| crystal | space group | functional | compressional wave velocity [km s⁻¹] |
|---|---|---|---|
| YbMnGe | P-62m, hexagonal | ML-r²SCAN | 3.98 |